Machine-learning estimates, not calculations

ThNi2 (0001)/NbB (111) junction by ML-r2SCAN+rVV10 -> ideal work of separation 4.75 J/m^2
I-42d AgInTe2(001) on Pm-3m KZnF3(100) by ML-r2SCAN+rVV10 -> ideal work of separation 0.28 J/m^2
VRh3 (111)/Pt (100) junction by ML-r2SCAN+rVV10 -> ideal work of separation 4.82 J/m^2
Fm-3m Au(111) on P4/mbm Hf3Si2(100) by ML-r2SCAN+rVV10 -> ideal work of separation 3.61 J/m^2